Estimates for ideal, clean interfaces

Formula & Theory & Remark & Work of separation [J/m²] \\
\hline
BaAgP (0001) covered by MgMoN$_2$ (0001) & ML-r²SCAN+rVV10 & - & 0.61 \\
TaGe$_2$ (0001) covered by Pt (111) & ML-r²SCAN+rVV10 & - & 4.65 \\
SnWO$_4$ (010) covered by TiAl (101) & ML-r²SCAN+rVV10 & this method failed a lab check: work of separation & 1.3 \\
Cs$_2$O (0001) covered by Al (100) & ML-r²SCAN+rVV10 & this method failed a lab check: work of separation & 0.43 \\
AgAlSe$_2$ (101) covered by cubic CdSe (100) & ML-r²SCAN+rVV10 & - & 0.87 \\
PtSe$_2$ (0001) covered by Ir (111) & ML-r²SCAN+rVV10 & - & 1.64 \\
orthorhombic SrCaSi (001) grown on hexagonal BaNiO3 (10-10) & ML-r²SCAN+rVV10 & - & 1.54 \\
Rb$_2$S (111) covered by SrPd$_5$ (0001) & ML-r²SCAN+rVV10 & this method failed a lab check: work of separation & 1.36 \\
RbTbSe$_2$ (0001) covered by TiRe (100) & ML-r²SCAN+rVV10 & this method failed a lab check: work of separation & 0.62 \\
RbGeI$_3$ (100) covered by Al (110) & ML-r²SCAN+rVV10 & this method failed a lab check: work of separation & 0.59 \\
MoSe$_2$ (0001) covered by VNi$_3$ (101) & ML-r²SCAN+rVV10 & this method failed a lab check: work of separation & 1.69 \\
SrSb$_2$O$_6$ (10$\bar{1}$2) covered by ZnGa$_2$S$_4$ (100) & ML-r²SCAN+rVV10 & - & 0.98 \\
SiO$_2$ (100) (P4$_1$2$_1$2) covered by TiRu (110) & ML-r²SCAN+rVV10 & this method failed a lab check: work of separation & 2.81 \\
TiO (20$\bar{1}$) covered by RuO$_2$ (110) & ML-r²SCAN+rVV10 & - & 3.87 \\
Sn-terminated 211 MAX-structured Zr$_2$SnC (0001)/Ca (001) interface & ML-r²SCAN+rVV10 & this method has passed no lab check, and failed one on pairs that react & 2.3 \\
P63/mmc Hf(10-11) on P63mc MoN(10-10) & ML-r²SCAN+rVV10 & - & 4.62 \\
CdO (100) covered by cubic NbN (100) & ML-r²SCAN+rVV10 & this method failed a lab check: work of separation & 1.53 \\
ZrTe$_5$ (010) covered by Pt$_2$Te$_3$ (0001) & ML-r²SCAN+rVV10 & - & 0.26 \\
R3m GeTe(11-20) on Fd-3m Gd2Sn2O7(110) & ML-r²SCAN+rVV10 & - & 0.54 \\
Ru (10$\bar{1}$0) covered by TiTc (110) & ML-r²SCAN+rVV10 & - & 5.63 \\
Pmmn Ag3Sn(021) on I4/mmm TiAl3(101) & ML-r²SCAN+rVV10 & - & 2.34 \\
SnS (100) covered by ZrCoBi (110) & ML-r²SCAN+rVV10 & - & 1.09 \\
Ta$_3$Al$_2$C (110) covered by CoAl (100) & ML-r²SCAN+rVV10 & - & 5.44 \\
SnWO$_4$ (010) covered by GaP (110) & ML-r²SCAN+rVV10 & - & 0.4 \\
SrMoO$_4$ (101) covered by rhombohedral MoS$_2$ (0001) & ML-r²SCAN+rVV10 & - & 0.33 \\
CoPt (001) covered by PtCoO$_2$ (11$\bar{2}$0) & ML-r²SCAN+rVV10 & - & 2.99 \\
Pbcn V2C(110) on P2/c InTaO4(110) & ML-r²SCAN+rVV10 & this method failed a lab check: work of separation & 3.34 \\
Dy (10$\bar{1}$0) covered by Zr$_3$Te (100) & ML-r²SCAN+rVV10 & - & 2.37 \\
RuO$_2$ (110) covered by Co$_2$FeGa (100) & ML-r²SCAN+rVV10 & - & 3.71 \\
Cu$_2$ZnGeSe$_4$ (101) covered by Tc (0001) & ML-r²SCAN+rVV10 & this method failed a lab check: work of separation & 2.58 \\
Fm-3m ZrB12(100) on Pm-3m VIr3(100) & ML-r²SCAN+rVV10 & - & 6.08 \\
BaBr$_2$ (001) covered by Y$_6$WO$_{12}$ (11$\bar{2}$0) & ML-r²SCAN+rVV10 & - & 0.77 \\